At the ML-r2SCAN+rVV10 level, cubic Au(111)/cubic LaAlO₃(100), coincidence cell 2 (remark: this method failed a lab check) shows a work of separation W_sep of 1.01 J/m^2.
At the ML-r2SCAN with HSE06 band edges level, NbB/ZnO(0001) (remark: this method failed a lab check) shows an n-type SBH of -0.49 eV.
According to ML-DFT (r2SCAN), Ni₄Rh₅Zn (P4/mmm, No. 123) has an incompressibility of 220 GPa.
According to ML-hybrid DFT (HSE06), amorphous silicon lanthanum titanium oxynitride (La/(Si+La+Ti) = 0.28, Ti/(Si+La+Ti) = 0.06, N/(N+O) = 0.25) (remark: a learned potential made the glass) has a predicted bandgap energy with band tails included of 3.84 eV.
At the ML-DFT (r2SCAN) level, Sr₃Hf₂O₇ (I4/mmm, No. 139) shows an average lattice thermal conductivity κL at 300 K without isotope scattering (Boltzmann transport equation, r2SCAN) of 2.59 W/mK.
At the ML-r2SCAN+rVV10 level, Li₃Zr₁₇In₁₂Pd₂ (Pmmm, No. 47) shows an E_form of -0.40 eV per atom.
At the ML-r2SCAN+rVV10 level, the (10-11) surface of BaMg2Sb2 (P-3m1) shows an ionization potential of 3.92 eV.
At the ML-r2SCAN+rVV10 level, a-Hf₀.₆₅Ga₀.₁₇W₀.₁₁Ge₀.₀₇O₂.₀₂ (remark: a learned potential made the glass) shows a formation energy per atom of -3.11 eV per atom.
At the ML-r2SCAN+rVV10 with HSE06 band edges level, a trigonal SrMg₂Bi₂(101̄1)/hexagonal MoTe₂(0001) heterostructure shows a valence band offset ΔEv (positive if lower in MoTe₂) of 1.36 eV.
At the ML-DFT (r2SCAN) level, Li₃SrSiO₃N (P1̄, No. 2) shows a shear modulus of 57 GPa.
At the ML-DFT (r2SCAN) level, PbTa deposited on HfO₂, with 4.5 O/nm² at the interface (remark: a learned potential made the glass) shows an unrelaxed W_sep of 2.03 J/m^2.
At the ML-DFT (r2SCAN) level, Ag₅W₄Sb (C2/m, No. 12) shows a predicted band gap Eg of 0.00 eV.
At the ML-hybrid DFT (HSE06) level, the Mg(Ga) defect in La₂GaN₃ (C2/c, No. 15) (remark: further charges may be stable) shows a (-/0) CTL above the VBM of 0.19 eV.
At the ML-r2SCAN+U and HSE06 level, Li₂TaNbO₆ (C2, No. 5) shows a static dielectric constant ε0 of 28.1.
At the ML-r2SCAN+rVV10 level, the Ca-terminated orthorhombic perovskite-type CaZrO₃(010)/Sn(100) interface (remark: this method failed a lab check) shows a work of separation W_sep of 0.71 J/m^2.
At the ML-DFT (r2SCAN) level, Sr₆InRuO₁₀ (Fm3̄m, No. 225) shows a shear modulus of 59 GPa.
At the ML-r2SCAN with HSE06's shift level, amorphous Pt65Ba22Si13 oxide (remark: a learned potential made the glass; this method failed a lab check) shows a predicted Tauc bandgap Eg of 3.69 eV.
At the ML-r2SCAN+rVV10 level, cubic Mg₂Sn(111)/rhombohedral GaGeTe(0001) (remark: this method failed a lab check) shows a work of separation W_sep of 0.37 J/m^2.
At the ML-r2SCAN+rVV10 level, Cs2Mg24Se25 (P-1) shows a predicted band gap Eg of 2.65 eV.
According to ML-r2SCAN+rVV10 with HSE06 band edges, hexagonal Mg(0001)/cubic SrO(100) (remark: this method failed a lab check) has an n-type SBH of 1.20 eV.
According to ML-r2SCAN+rVV10, the (001) facet of Sr₃GeO (I4/mcm, No. 140) has a work function Φ of 2.57 eV.
According to ML-DFT (r2SCAN), a neutral O vacancy in RbAsO4 (I41/a) (O-rich) has an E_f of 0.74 eV.
According to ML-r2SCAN with HSE06's shift, amorphous Si68Ba18Al14 oxynitride with 16% N (remark: a learned potential made the glass; this method failed a lab check) has a predicted Tauc bandgap Eg of 5.62 eV.
According to ML-hybrid DFT (HSE06), the (011̄2) facet of HgPdBr₆ (R3̄, No. 148) (from the bulk band edges) has an ionization potential of 7.52 eV.
According to ML-r2SCAN+rVV10 with HSE06 band edges, Si on Ga's site in Ga4Al5Sb9 (I-4m2) (remark: further charges may be stable) has a (0/+) CTL above the VBM of 1.21 eV.
According to ML-r2SCAN+rVV10, amorphous As14Se48Te38 (remark: a learned potential made the glass) has an elastic modulus (E) of 16.3 GPa.
At the ML-hybrid DFT (HSE06) level, K₄OsO₄ (C2/m, No. 12) shows an electronic contribution to the dielectric constant of 2.99.
At the ML-r2SCAN+rVV10 with HSE06 band edges level, Cmcm Al2TiO5(010) on F-43m ZnTe(100), fit 2 shows a valence band offset ΔEv (positive if lower in ZnTe) of -3.93 eV.
At the ML-DFT (PBEsol) level, Be₂As₂Se₇ (Cmmm, No. 65) shows an E_form of -0.18 eV per atom.
According to ML-r2SCAN with HSE06 band edges, the Te(N) defect in La₅O₂NTe₄ (P3̄1c, No. 163) (remark: further charges may be stable) has a (0/+) CTL above the VBM of 1.78 eV.
At the ML-DFT (r2SCAN) level, TiS/AlSb(001) shows a γ_int of 0.75 J/m^2.
At the ML-hybrid DFT (HSE06) level, amorphous Al67Se33 oxynitride with 40% N (remark: a learned potential made the glass) shows a predicted bandgap energy with band tails included of 3.51 eV.